material=MgP₂ (#98), property=ML-estimated high-frequency dielectric constant, value=5.3
material=Sc0.88Yb1.12Si2O7, property=ML-estimated thermal conductivity, value=5.1 W/(m K)
material=AuNSb₂, property=ML-estimated Debye temperature, value=294 K
material=BAsS₄, property=ML-estimated elastic stiffness constant C12, value=2.1 GPa
material=I-4 Cu2Zn0.77Cd0.23SnS4, property=ML-estimated band gap energy, value=1.38 eV
material=K0.6Cs0.4I, property=ML-estimated elastic constant C44, value=4.11 gigapascals
material=WC0.817Si0.043, property=ML-estimated enthalpy of formation, value=-0.13 eV atom⁻¹
material=BeMgGeSe₄, property=ML-estimated band gap energy, value=2.44 eV
material=Nd₁₀S₁₄O (#142), property=ML-estimated band gap energy, value=2.58 eV
material=Nd0.2Gd0.8 (P63/mmc), property=ML-estimated C13, value=13.4 GPa
material=TaAl8H4C3N7, property=ML-estimated enthalpy of formation, value=-0.90 eV atom⁻¹
material=CeB2, property=ML-estimated melting point, value=2600 K